tilasite (CaMg(AsO₄)F), Mg-site Li (Li_{Mg}); ML-DFT-HSE06 (remark: further charges may be stable); (0/−) thermodynamic transition level above the valence band edge 0.98 eV
ordered CuGaTe₀.₅S₁.₅ (space group C2, No. 5), Ga-site Mg (Mg_{Ga}); ML-r²SCAN with HSE06 band edges (remark: further charges may be stable); (0/−) thermodynamic transition level above the valence band edge 0.04 eV
Na₄MoSe₅ (space group I4, No. 79), Mo-on-Se antisite defect (Mo_{Se}); ML-DD-RSH-CAM (remark: further charges may be stable); (0/−) thermodynamic transition level above the valence band edge 1.37 eV
In2O3 (space group Ia-3), Mg on In's site; ML-DFT-HSE06 (remark: further charges may be stable); (0/−) thermodynamic transition level above the valence band edge 0.76 eV
ordered Al₂CSe₀.₅S₀.₅ (space group I4̄, No. 82), Al-site Mg (Mg_{Al}); ML-r²SCAN with HSE06 band edges (remark: further charges may be stable); (0/−) thermodynamic transition level above the valence band edge 1.02 eV
ScInS₂ (space group R3m, No. 160), Sc-on-S antisite defect (Sc_{S}); ML-DFT-HSE06 (remark: further charges may be stable); (0/−) thermodynamic transition level above the valence band edge 0.51 eV
Ba₃HfF₁₀ (space group Cmcm, No. 63), F-site O (O_{F}); ML-DFT-HSE06 (remark: further charges may be stable); (0/−) thermodynamic transition level above the valence band edge 4.00 eV
Al₂BiSb (space group I4̄2d, No. 122), Al-site Mg (Mg_{Al}); ML-r²SCAN+rVV10 with HSE06 band edges (remark: further charges may be stable); (0/−) thermodynamic transition level above the valence band edge 0.02 eV
ordered Ca₃SbAs₀.₅P₀.₅ (space group P2₁/c, No. 14), As-site Te (Te_{As}); ML-r²SCAN+rVV10 with HSE06 band edges (remark: further charges may be stable); (0/−) thermodynamic transition level above the valence band edge 1.87 eV
Ni₂PdO₄ (space group Pbam, No. 55), Ni-site Fe (Fe_{Ni}); ML-DFT-HSE06 (remark: further charges may be stable); (0/−) thermodynamic transition level above the valence band edge 2.23 eV
Na₃Tm₂InSe₆ (space group C2/m, No. 12), In-site Fe (Fe_{In}); ML-r²SCAN+rVV10 with HSE06 band edges (remark: further charges may be stable; 4f levels left out); (0/−) thermodynamic transition level above the valence band edge 1.21 eV
foordite (SnNb₂O₆), O-site N (N_{O}); ML-DFT-HSE06 (remark: further charges may be stable); (0/−) thermodynamic transition level above the valence band edge 0.42 eV